ML-r2SCAN gives La2Mn3GaGe4 (P-4m2) a minimum unscreened plasma frequency of 1.27 eV.